Estimated by a model fitted to DFT

Task: estimate the estimated HSE06 result for Li on Al's site next to a vacancy of O in alpha-Al2O3 (R-3c).
Answer: binding energy of the complex (> 0 is attractive) for Li(Al)²⁻ + V(O)⁺ -> (Li(Al)-V(O))⁻ 1.46 eV

Q: What does surrogate HSE06 give for a complex of a C interstitial defect and a Li interstitial defect in diamond-cubic Ge?
A: The binding energy of the complex (> 0 is attractive) for neutral pair from neutral constituents is 1.03 eV.

Task: estimate the estimated HSE06 result for interstitial Cr next to interstitial H in monoclinic HfO2 (P21/c).
Answer: binding energy of the complex (> 0 is attractive) for Cr(i)⁻ + H(i)⁻ -> (Cr(i)-H(i))²⁻ 0.09 eV

Task: estimate the ML-HSE06 result for Sr on Zr's site next to Te on O's site in HfZrO4 (Pc) (an ordered alloy).
Answer: binding energy of the complex (> 0 is attractive) for Sr(Zr)⁰ + Te(O)⁴⁺ -> (Sr(Zr)-Te(O))⁴⁺ 2.91 eV

Q: What does surrogate HSE06 give for S on O's site next to interstitial K in wurtzite ZnO (P63mc)?
A: The binding energy of the complex (> 0 is attractive) for neutral pair from neutral constituents is 0.09 eV.

Task: estimate the estimated HSE06 result for a complex of substitutional Ta on the Zr site and a N interstitial defect in baddeleyite (ZrO2).
Answer: binding energy of the complex (> 0 is attractive) for Ta(Zr)⁺ + N(i)³⁺ -> (Ta(Zr)-N(i))⁴⁺ -0.14 eV

Q: What does estimated HSE06 give for a complex of substitutional P on the O site and substitutional Zn on the Ga site in monoclinic Ga2O3?
A: The binding energy of the complex (> 0 is attractive) for P(O)³⁺ + Zn(Ga)⁻ -> (P(O)-Zn(Ga))²⁺ is 1.72 eV.

Task: estimate the ML-HSE06 result for a complex of substitutional Sc on the Si site and a Cr interstitial defect in β-SiC.
Answer: binding energy of the complex (> 0 is attractive) for neutral pair from neutral constituents 2.84 eV

Q: What does ML-estimated HSE06 give for a complex of substitutional Cl on the O site and substitutional Cl on the O site in cubic Sc2O3?
A: The binding energy of the complex (> 0 is attractive) for n-type limit, EF = Ec is 0.26 eV.

Task: estimate the estimated HSE06 result for W on La's site next to interstitial Mn in rhombohedral LaAlO3 (R-3c).
Answer: binding energy of the complex (> 0 is attractive) for W(La)⁰ + Mn(i)⁰ -> (W(La)-Mn(i))⁰ 1.81 eV

Task: estimate the surrogate HSE06 result for W on Sn's site next to interstitial Cl in rutile SnO2 (P42/mnm).
Answer: binding energy of the complex (> 0 is attractive) for p-type limit, EF = Ev -0.81 eV

Q: What does estimated HSE06 give for a complex of substitutional In on the Ga site and a H interstitial defect in zinc-blende GaP (F-43m, no. 216)?
A: The binding energy of the complex (> 0 is attractive) for EF = Ev + Eg/2 is 0.09 eV.

Task: estimate the ML-estimated HSE06 result for a complex of substitutional B on the In site and substitutional Si on the Ga site in CuAu-I ordered InGaAs2 (P-4m2, no. 115) (ordered alloy structure).
Answer: binding energy of the complex (> 0 is attractive) for neutral pair from neutral constituents -0.07 eV

Task: estimate the ML-predicted HSE06 result for S on Si's site next to interstitial Mn in diamond cubic Si (Fd-3m).
Answer: binding energy of the complex (> 0 is attractive) for S(Si)⁰ + Mn(i)⁺ -> (S(Si)-Mn(i))⁺ 1.56 eV

Task: estimate the ML-HSE06 result for a complex of substitutional C on the O site and substitutional Y on the In site in bixbyite In2O3.
Answer: binding energy of the complex (> 0 is attractive) for C(O)²⁺ + Y(In)⁰ -> (C(O)-Y(In))²⁺ -0.16 eV

Q: What does ML-estimated HSE06 give for a complex of substitutional Sn on the Si site and a C interstitial defect in β-Si3N4 (P63/m, no. 176)?
A: The binding energy of the complex (> 0 is attractive) for p-type limit, EF = Ev is 0.37 eV.